Estimated by a model fitted to DFT

{"formula": "P-6m2 MoP(10-11) on P6/mmm TiB2(10-12)", "xc": "estimated r2SCAN+rVV10", "work of separation [J/m²]": 4.04}
{"formula": "Pbam Bi2Al4O9(010) on Pnma SrTa2O6(100)", "xc": "estimated r2SCAN+rVV10", "work of separation [J/m²]": 0.94}
{"formula": "TiSi (001) on a Pd₂Ge (101̄0) substrate", "xc": "estimated r2SCAN+rVV10", "work of separation [J/m²]": 3.68}
{"formula": "RbLaO₂ (0001) on a PbTi₃O₇ (101) substrate", "xc": "estimated r2SCAN+rVV10", "work of separation [J/m²]": 0.4}
{"formula": "TiAlN₂ (001) [rock salt (100)] on a ZrIr₃ (100) substrate", "xc": "estimated r2SCAN+rVV10", "work of separation [J/m²]": 3.9}
{"formula": "Ru (0001) on a PtSn (101̄0) substrate", "xc": "estimated r2SCAN+rVV10", "work of separation [J/m²]": 2.63}
{"formula": "P213 PdGa(111) on Fm-3m Au(111)", "xc": "estimated r2SCAN+rVV10", "work of separation [J/m²]": 2.41}
{"formula": "Cu₆Sn₅ (001) on a Pt₂Si (100) substrate", "xc": "estimated r2SCAN+rVV10", "work of separation [J/m²]": 2.36}